La on the Se site in AgLaSe2 in #166 (in the growth that favours it most) was studied in ML-r2SCAN with HSE06 band edges (remark: further charges may be stable), where its defect formation energy at mid-gap equals 4.92 eV.
Within an ML model of the study of a defect (r2SCAN, against HSE06's band edges), interstitial Pd in Cd3ZnTe4 in I-42m (remark: further charges may be stable) is found to have a ΔHf of the defect at EF = E_VBM + Eg/2 in its most favorable growth limit of 1.41 eV.
Sn on the Cu site in stannite Cu2BeSnS4 (in the growth that favours it most) was studied in ML-r2SCAN with HSE06 band edges (remark: further charges may be stable), where its defect formation energy at mid-gap equals 2.42 eV.
Within ML-r2SCAN with HSE06 band edges, Ca vacancy in Ca5Al2As6 in Pbam (in the growth that favours it most) (remark: further charges may be stable) is found to have a defect formation energy at mid-gap of 1.11 eV.
Within an ML model of the study of a defect (r2SCAN, against HSE06's band edges), Te on S's site in Zn8Se7S in F-43m (remark: further charges may be stable) is found to have a ΔHf of the defect at EF = E_VBM + Eg/2 in its most favorable growth limit of 0.11 eV.
Mg at an interstitial site in Ag3Cu3P2S8 in #1 was studied in an ML model of the study of a defect (r2SCAN, against HSE06's band edges) (remark: further charges may be stable), where its ΔHf of the defect at EF = E_VBM + Eg/2 in its most favorable growth limit equals 3.26 eV.
Within an ML model of the study of a defect (r2SCAN, against HSE06's band edges), a N vacancy in CaYGeN3 in #4 (remark: further charges may be stable) is found to have a ΔHf of the defect at EF = E_VBM + Eg/2 in its most favorable growth limit of 1.15 eV.
Al replacing Ti in Pb7Ti16SnO48 in #12 (in the growth that favours it most) was studied in ML-r2SCAN with HSE06 band edges (remark: further charges may be stable), where its defect formation energy at mid-gap equals 0.80 eV.
Be on B's site in CuBS2 in I-42d (in the growth that favours it most) was studied in ML-r2SCAN with HSE06 band edges (remark: further charges may be stable), where its defect formation energy at mid-gap equals -0.36 eV.
A native vanadium interstitial in LuVO4 in #30 (in the growth that favours it most) was studied in ML-r2SCAN with HSE06 band edges (remark: further charges may be stable), where its defect formation energy at mid-gap equals -0.30 eV.
Within ML-r2SCAN+rVV10 with HSE06 band edges, Bi on At's site in FrGeAt3 in R3m (in the growth that favours it most) (remark: further charges may be stable) is found to have a defect formation energy at mid-gap of 0.85 eV.
Cu on Zn's site in CuZn2AlSe4 in I-42m (in the growth that favours it most) was studied in ML-r2SCAN with HSE06 band edges (remark: further charges may be stable), where its defect formation energy at mid-gap equals -0.09 eV.
As replacing Si in SiC in #216 was studied in an ML model of the study of a defect (r2SCAN, against HSE06's band edges) (remark: further charges may be stable), where its ΔHf of the defect at EF = E_VBM + Eg/2 in its most favorable growth limit equals 1.05 eV.
Within ML-r2SCAN with HSE06 band edges, an O vacancy in YTaO4 in #13 (in the growth that favours it most) (remark: further charges may be stable) is found to have a defect formation energy at mid-gap of -0.14 eV.
Pa at an interstitial site in Ag16Cu8AsP7S32 in #82 was studied in an ML model of the study of a defect (r2SCAN+rVV10, against HSE06's band edges) (remark: further charges may be stable), where its ΔHf of the defect at EF = E_VBM + Eg/2 in its most favorable growth limit equals 4.46 eV.
Li on Cu's site in Li2Cu4S3 in C2/m (in the growth that favours it most) was studied in ML-r2SCAN with HSE06 band edges (remark: further charges may be stable), where its defect formation energy at mid-gap equals 0.07 eV.